Surrogate-model predictions

- zinc-blende ZnTe, As_i [-1]: ML-estimated r2SCAN migration barrier 0.59 eV